Estimates, from a fitted model

-- ML-estimated elastic constant C11 of Ni₀.₉₂Rh₀.₀₈ is 301 GPa